ML-r2SCAN gives B5Na3Pt9 (space group Cmcm) a reflectance at a wavelength of 633 nm of 53.1 %. ML-r2SCAN predicts that BaLaAg6 (space group P-4) has a reflectance at a wavelength of 633 nm of 61.5 %. ML-r2SCAN gives Si5NiSn (space group P4/mmm) a reflectance at a wavelength of 633 nm of 61.4 %. ML-r2SCAN gives Ca2Zn4Pd3Au (space group Cmcm) a reflectance at a wavelength of 633 nm of 72.9 %. ML-r2SCAN predicts that Ga5InLa4Sr (space group P-6m2) has a reflectance at a wavelength of 633 nm of 56.6 %. ML-r²SCAN+rVV10 gives BiSe2Zr2 (space group R-3m) a reflectance at a wavelength of 633 nm of 41.1 %. ML-r2SCAN gives CaIr4Lu2Mn3Re (space group P2_1/m) a reflectance at a wavelength of 633 nm of 54.5 %. ML-r2SCAN gives Al2Ni8Si (space group C2/m) a reflectance at a wavelength of 633 nm of 61.9 %.